Approximate values from a learned model.

According to ML-DFT-r2SCAN, Ag₆Cu₂Co₃F₁₆ (I4₁/amd) has a Curie Weiss temperature of -32 K.

According to ML-DFT-r2SCAN, amorphous Mg₀.₄₅Ti₀.₃Ni₀.₂₅ alloy (remark: a learned potential made the glass) has a mean coordination of 12.3.

At the ML-r2SCAN with spin–orbit coupling level, Cs3Rb3Ru2O9 (C2/c) shows a conduction spin splitting of 0.0 meV.

According to ML-DFT-r2SCAN, Rh₄Os₂SnGa₄InZn₄ (P1) has a reflectance (450 nm) of 45.8 %.

At the ML-r2SCAN+rVV10 level, C₈H₁₂CoN₂O₄Cr (Pmc2₁) shows a log moment slope with log volume of 0.02.

According to ML-DFT-r2SCAN, MgIn2Ir7N17 (P1) has a states at Fermi level of 0.186 per eV per atom.

According to ML-DFT-HSE06, TaRhSr₄O₈ (Cmmm) has a refractive index of 2.06.

At the ML-DFT-r2SCAN level, Sc₁₄Ag₁₄O₃₇ (P1) shows a states at Fermi level of 0.164 per eV per atom.